Machine-learning estimates for materials that may not exist:

formula	space group	functional	G [GPa]
V<sub>3</sub>Ir<sub>2</sub>Pt	P4/nmm	ML-r²SCAN	134